Machine-learning estimates for real and hypothetical materials (not simulated directly):

Rb₂NpO₂Cl₄ in Fmmm by ML-r2SCAN+rVV10 -> effective hole mass 8.4 m_e
CaLa₂BeN₃ in P4/mmm, (001)-oriented surface by ML-PBEsol -> surface formation energy 0.87 J m-2
SrMoReO₆ in P312 by ML-r2SCAN -> predicted energy band gap 0.48 eV
Cs₂AuH₅ in I4mm, (001)-oriented surface by ML-r2SCAN+rVV10 -> ionisation energy 4.24 eV
tetragonal InGaAs₂ (100) [zincblende (110)] on a rhombohedral AlF₃ (10-14) substrate by ML-r2SCAN+rVV10 (remark: this method failed a lab check) -> work of separation 0.59 J m-2
amorphous SiO₂–Al₂O₃ (98.5 mol% SiO₂, 1.5 mol% Al₂O₃) by ML-r2SCAN+rVV10 (remark: a learned potential made the glass) -> ΔEf -2.97 eV atom⁻¹
RuRh/a-SiO₂ by ML-r2SCAN (remark: a learned potential made the glass) -> work of adhesion Wad for rigid separation 0.69 J m-2
CaBr₂ in Fm-3m by ML-r2SCAN+rVV10 -> low-frequency dielectric constant 7.5
Cu₂₁Pd₃W₈Se₄₀ in C2/m by ML-PBEsol -> bulk resistivity at room temperature 159 μΩ-cm
K(110) on LaScO3(010) (orthorhombic perovskite structure) by ML-r2SCAN+rVV10 (remark: this method failed a lab check) -> work of separation 1.09 J m-2
AlAs0.5625Sb0.4375/InAs0.8125P0.1875 on GaAs0.8125Sb0.1875(001) by ML-HSE06 with spin–orbit coupling (remark: this method failed a lab check) -> electron barrier from the first layer into the second layer -0.77 eV
KFeH4P4O14 in P-1 by ML-r2SCAN+U+rVV10 and HSE06 -> low-frequency dielectric constant 6.03